Machine-learning estimates:

Calculations on SrMgIn4Ge2N8 [I-4] with ML-r²SCAN yield a formation energy from the elements of -0.3 eV/atom.